Estimated by a model fitted to DFT

Ti3InN (100) [Pm-3m] deposited on RbAu (100) [Pm-3m] was studied in ML-r²SCAN+rVV10 (remark: this method failed a lab check: work of separation), where its work of separation equals 1.41 J/m². Cmcm CrB(010) on Fd-3m Ti2C(100) was studied in ML-r²SCAN+rVV10, where its work of separation equals 4.11 J/m². Within ML-r²SCAN+rVV10, Mo3Ge (100) [Pm-3n] deposited on ZrO2 (001) [P4_2/nmc] (remark: this method failed a lab check: work of separation) is found to have a work of separation of 1.88 J/m². Within ML-r²SCAN+rVV10, YZn (100) [Pm-3m] deposited on Cr (111) [Im-3m] is found to have a work of separation of 3.25 J/m². Within ML-r²SCAN+rVV10, RuAl2 (001) [Fddd] deposited on Li3Sb (111) [Fm-3m] is found to have a work of separation of 1.05 J/m². TiRe (110) [Pm-3m] deposited on K2Pt (110) [Fm-3m] was studied in ML-r²SCAN+rVV10 (remark: this method failed a lab check: work of separation), where its work of separation equals 2 J/m². Within ML-r²SCAN+rVV10, the Fe (110)–MoB (110) (α-MoB structure) interface (remark: this method has passed no lab check, and failed one on pairs that react) is found to have a work of separation of 4.38 J/m². Within ML-r²SCAN+rVV10, W (100) [Im-3m] deposited on Co2Si (100) [Pnma] is found to have a work of separation of 6.53 J/m². Nb4N5 (100) [I4/m] deposited on VB2 (10-11) [P6/mmm] was studied in ML-r²SCAN+rVV10, where its work of separation equals 2.28 J/m². Ru5Si3 (100) [Pbam] deposited on SrTl (100) [Pm-3m] was studied in ML-r²SCAN+rVV10, where its work of separation equals 2.67 J/m². Within ML-r²SCAN+rVV10, ScAl3 (110) [Pm-3m] deposited on Ta5Si3 (110) [I4/mcm] is found to have a work of separation of 3.36 J/m². WTe2 (001) [Pmn2_1] deposited on HfTe5 (010) [Cmcm] was studied in ML-r²SCAN+rVV10, where its work of separation equals 0.22 J/m². LaRhO3 (100) [Pnma] deposited on YScO3 (001) [Pnma] was studied in ML-r²SCAN+rVV10, where its work of separation equals 3.33 J/m². Ti3Se4 (10-10) [P6_3/m] deposited on HfTe2 (0001) [P-3m1] was studied in ML-r²SCAN+rVV10, where its work of separation equals 0.82 J/m². Pd3Sn (111) [Pm-3m] deposited on NbPd3 (112) [I4/mmm] was studied in ML-r²SCAN+rVV10, where its work of separation equals 3.72 J/m². Within ML-r²SCAN+rVV10, Pb(001) on GaN(10−10) (wurtzite structure) (remark: this method failed its lab check) is found to have a work of separation of 0.91 J/m². Within ML-r²SCAN+rVV10, Cr3C2 (101) [Pnma] deposited on GaSe (0001) [P-6m2] (remark: this method failed a lab check: work of separation) is found to have a work of separation of 0.83 J/m². Within ML-r²SCAN+rVV10, CuGaS2 (110) [I-42d] deposited on PbF2 (110) [Fm-3m] is found to have a work of separation of 0.51 J/m². YH2 (111) [Fm-3m] deposited on Cu (110) [Fm-3m] was studied in ML-r²SCAN+rVV10, where its work of separation equals 1.91 J/m². SrNbO3 (101) [Pnma] deposited on LaMg (100) [Pm-3m] was studied in ML-r²SCAN+rVV10, where its work of separation equals 2.89 J/m². Within ML-r²SCAN+rVV10, the Sr (001)–TaN-terminated TaN (10−11) (tungsten carbide structure) interface (remark: this method has passed no lab check, and failed one on pairs that react) is found to have a work of separation of 1.96 J/m². La (100) [Fm-3m] deposited on KBr (110) [Fm-3m] was studied in ML-r²SCAN+rVV10 (remark: this method failed a lab check: work of separation), where its work of separation equals 0.46 J/m². Within ML-r²SCAN+rVV10, Fd-3m YPt2(100) on P6/mmm NbB2(0001) is found to have a work of separation of 4.36 J/m². Mo3Si (110) [Pm-3n] deposited on Fe2B (101) [I4/mcm] was studied in ML-r²SCAN+rVV10, where its work of separation equals 4.85 J/m².